None of the values below was calculated or measured; each is a machine-learned estimate of what the named method would yield. Some random noise has been added.

We report the ML-estimated r2SCAN work of separation (relaxed separated slabs minus the joined interface, per unit area, with the impurity on its preferred side) for an interface holding 12.7 atoms/nm² of B between Cu3Au(111) and Co2Si-type Ni2Si(101) (remark: not checked against measurements) as 2.22 J/m².
For Sn(100)/LiNbO3(11-20) (lithium niobate structure) with C at 5.7 atoms per nm² between film and substrate (remark: not checked against measurements), the relaxed interfacial work of separation at the ML-estimated r2SCAN level of theory is 0.0 J/m2.
The ML-estimated r2SCAN data give the interfacial work of separation for Cd(0001) on B-ended HfB2(0001) (aluminium diboride structure) with 1.4e15 O atoms per square centimetre where the two meet (remark: not checked against measurements) as about 0.2 J/m².
Using ML-estimated r2SCAN+rVV10, we find that the relaxed interfacial work of separation for TiN(001)/rhenium diboride-type ReB2(11-20) with 8.9 atoms/nm² of Ti between film and substrate (remark: this method has passed no lab check, and failed one on pairs that react) is 3.4 J/m2.
Property: interfacial work of separation; system: the Pb(001)-on-C40-type TaSi2(10-11) interface carrying an amount of B equivalent to 1.56 ML (remark: not checked against measurements); ML-estimated r2SCAN value: 0.7 J/m².
The ML-estimated r2SCAN+rVV10 functional places the work of adhesion (energy per area to part the interface into relaxed surfaces, leaving the impurity where the energy is lower) for Al-ended Nb2AlC(0001) (211 MAX structure) covered first with 1.29 ML of Mn and then with Bi(0001) (remark: this method has passed no lab check, and failed one on pairs that react) at about 1.7 J/m².
In this work, the relaxed adhesion energy (work per area to split the interface, minimized over which surface keeps the impurity) for the Pt(111)/TiSi-ended Ti5Si3(0001) (Mn5Si3 structure) junction incorporating F at an areal density of 12.5 nm^-2 (remark: not checked against measurements) at the ML-estimated r2SCAN level is 0.0 J/m2.
